Rough figures, taken from calculations and perturbed at random

At the approximate HSE06 level, the tantalum-carbon pair (Ta_Mo–C_S) in 2H-MoS2 shows a pair binding energy (C_S (q = -1) + Ta_Mo (q = -1) → (C_S–Ta_Mo) (q = -2), positive = bound) of -0.58 eV.

According to approximate HSE06, F on O's site next to interstitial H in cubic Sc2O3 in Ia-3 has a pair binding energy (Fermi level at the host's own trapped hole's level, positive = bound) of -0.61 eV.

At the approximate HSE06 level, the lanthanum-chlorine pair (La_Zr–Cl_O) in baddeleyite (ZrO2) shows a (2+/0) CTL above the VBM of 0.64 eV.

According to approximate HSE06, the fluorine-vacancy pair (F_i–v_Si) in 4H-SiC in P63mc (remark: v_Si–F_i(+1) can rearrange into a lower defect; v_Si–F_i can rearrange into a lower defect) has a (+/0) CTL above the VBM of 0.27 eV.

According to approximate HSE06, the nitrogen-hafnium pair (N_O–Hf_Si) in low quartz (SiO2) has a pair binding energy (Hf_Si (q = 0) + N_O (q = +1) → (Hf_Si–N_O) (q = +1), positive = bound) of 0.37 eV.

According to approximate HSE06, the calcium-carbon pair (Ca_Al–C_Al) in alpha-Al2O3 (remark: C_Al–Ca_Al(-6) can rearrange into a lower defect; C_Al–Ca_Al(-6) has rearranged away from the named sites; the host may rearrange around C_Al–Ca_Al(-6); C_Al–Ca_Al(-6) may not be converged; the host may rearrange around C_Al(-3)) has a pair binding energy (Fermi energy at the conduction band edge, positive = bound) of 1 eV.

At the approximate r²SCAN level, interstitial lanthanum diffusion in Y2O3 in Ia-3 (bixbyite, q = +3) shows a migration energy (E_m) for three-dimensional transport of 2.29 eV.

According to approximate HSE06, the nitrogen-calcium pair (N_O–Ca_Hf) in monoclinic HfO2 in P21/c (remark: the host may rearrange around Ca_Hf–N_O(+5); Ca_Hf–N_O(+5) may not be converged; the host may rearrange around Ca_Hf–N_O(+4); Ca_Hf–N_O(+4) may not be converged) has a (5+/4+) CTL above the VBM of 0.37 eV.

According to approximate HSE06, migration of the Mg_La–v_La pair in La2O3 in P-3m1 (hexagonal, q = -4) (remark: The guest and the vacancy have formal charges of one sign, so they may repel, and be kept together only by the definition) has a ΔE_m for migration in the (0 0 1) plane of 2.18 eV.

At the approximate HSE06 level, the carbon-carbon pair (C_N–C_N) in wurtzite AlN shows a (-/2-) CTL above the VBM of 2.6 eV.

According to approximate HSE06, the vacancy-fluorine pair (v_O–F_O) in tetragonal GeO2 has a pair binding energy (F_O (q = +1) + v_O (q = 0) → (F_O–v_O) (q = +1), positive = bound) of 0.68 eV.

At the approximate HSE06 level, the nitrogen-carbon pair (N_O–C_O) in HfZrO4 in Pc (an ordered alloy) (remark: a level of C_O–N_O may be missing) shows a (3+/+) CTL above the VBM of 3.05 eV.

According to approximate HSE06, the vacancy-sulfur pair (v_N–S_N) in zinc-blende BN (remark: S_N–v_N(0) can rearrange into a lower defect; S_N–v_N(-2) can rearrange into a lower defect; S_N–v_N(-2) has rearranged away from the named sites; S_N–v_N can rearrange into a lower defect) has a (0/2-) CTL below the CBM of 0.52 eV.

According to approximate HSE06, B on Si's site next to interstitial Co in diamond cubic Si in Fd-3m has a pair binding energy (neutral pair from neutral constituents, positive = bound) of 1.37 eV.

According to approximate HSE06, the silicon-gallium pair (Si_As–Ga_As) in zinc-blende GaAs in F-43m has a pair binding energy (Ga_As (q = -2) + Si_As (q = -1) → (Ga_As–Si_As) (q = -3), positive = bound) of -0.22 eV.

According to approximate HSE06, the vacancy-niobium pair (v_O–Nb_Ti) in rutile TiO2 in P42/mnm (remark: sensitive to the host's soft mode) has a pair binding energy (Nb_Ti (q = 0) + v_O (q = 0) → (Nb_Ti–v_O) (q = 0), positive = bound) of -0.33 eV.

According to approximate HSE06, the hydrogen-vacancy pair (H_i–v_B) in c-BAs has a pair binding energy (v_B (q = -1) + H_i (q = -1) → (v_B–H_i) (q = -2), positive = bound) of 2.61 eV.

According to approximate r²SCAN, interstitial iron diffusion in MgO in Fm-3m (rock-salt, q = 0, unpaired electrons: 2) has a migration energy (E_m) for three-dimensional transport of 0.04 eV.

According to approximate r²SCAN, migration of the Nb_Co–v_Co pair in CoSi2 in Fm-3m (fluorite-type) has a migration energy (E_m) for three-dimensional transport of 2.54 eV.

According to approximate HSE06, the vacancy-phosphorus pair (v_In–P_In) in ZB InP (remark: P_In–v_In(+1) can rearrange into a lower defect; P_In–v_In can rearrange into a lower defect) has a (+/0) CTL above the VBM of 0.41 eV.

According to approximate r²SCAN, Cu migration by the vacancy mechanism in W in Im-3m (bcc, on W's site, paired with a vacancy of W) has a migration energy (E_m) for three-dimensional transport of 2.18 eV.

According to approximate HSE06, the aluminum-aluminum pair (Al_C–Al_C) in C in Fd-3m has a pair binding energy (Fermi energy at the conduction band edge, positive = bound) of -4.01 eV.

At the approximate HSE06 level, As on N's site next to interstitial F in wurtzite GaN in P63mc (remark: the host may rearrange around As_N–F_i(+1); As_N–F_i can rearrange into a lower defect; F_i can rearrange into a lower defect) shows a pair binding energy (As_N (q = 0) + F_i (q = +1) → (As_N–F_i) (q = +1), positive = bound) of 1.81 eV.

According to approximate HSE06, the hydrogen-lithium pair (H_i–Li_Zn) in wurtzite ZnO in P63mc (remark: a level of Li_Zn(0) may be missing; Li_Zn probably holds its hole too weakly here) has a pair binding energy (neutral pair from neutral constituents, positive = bound) of 3.99 eV.

At the approximate HSE06 level, Cl on Te's site next to Cl on Te's site in ZnTe in F-43m (remark: the host may rearrange around Cl_Te–Cl_Te(0)) shows a (2+/0) CTL above the VBM of 1.44 eV.

According to approximate HSE06, the beryllium-beryllium pair (Be_Ga–Be_Ga) in monoclinic Ga2O3 has a pair binding energy (Be_Ga (q = 0) + Be_Ga (q = 0) → (Be_Ga–Be_Ga) (q = 0), positive = bound) of 0.06 eV.

At the approximate r²SCAN level, migration of the Ge_Rh–v_Rh pair in Rh in Fm-3m (fcc) shows a migration energy (E_m) for three-dimensional transport of 1.48 eV.

According to approximate HSE06, the boron-aluminum pair (B_Si–Al_Si) in beta-Si3N4 has a pair binding energy (neutral pair from neutral constituents, positive = bound) of 0.85 eV.

According to approximate HSE06, N on O's site next to interstitial H in HfSiO4 in I41/amd has a pair binding energy (N_O (q = +1) + H_i (q = +1) → (N_O–H_i) (q = +2), positive = bound) of 0.61 eV.

According to approximate HSE06, silver incorporated on the cadmium sublattice in zinc-blende CdTe in F-43m has a (0/-) CTL above the VBM of -0.39 eV.